# Properties predicted by machine learning for known or invented materials (not simulated directly)

Compound & Symmetry & Method & F$_{vib}$ including zero-point energy at 200 K [meV/atom] \\
\hline
CaBi$_2$GeO$_6$ & R3, #146 & ML-r²SCAN & 42 \\
NiFeGaO$_4$ (nickel iron gallium oxide) & Imma, #74 & ML-r2SCAN+U & 61 \\
intermetallic MnFeRu$_4$Ga$_2$ & P4/mmm, #123 & ML-r²SCAN & 18 \\
Sc$_2$(SO$_4$)$_3$ (scandium sulfate) & C2/c, #15 & ML-r²SCAN & 87 \\
ScAl$_3$Ga$_4$Ni$_4$O$_{16}$ & R3, #146 & ML-r2SCAN+U & 68 \\
BaAu2NbS4 & I4/mmm & ML-r²SCAN & -2 \\
Ga$_6$Ge$_5$ (gallium germanide) & R$\bar{3}$c, #167 & ML-r²SCAN & 1 \\
HfIr2Fe2C & I4/mmm & ML-r²SCAN & 21 \\
YCo2 & Fd-3m & ML-r²SCAN & 4 \\
MgTcC$_2$ (magnesium technetium carbide) & R$\bar{3}$m, #166 & ML-r²SCAN & 68 \\
TaOF$_3$ (tantalum oxytrifluoride) & P$\bar{1}$, #2 & ML-r2SCAN+rVV10 & 46 \\
SrMgGe$_2$ (strontium magnesium germanide) & Pnma, #62 & ML-r²SCAN & 2 \\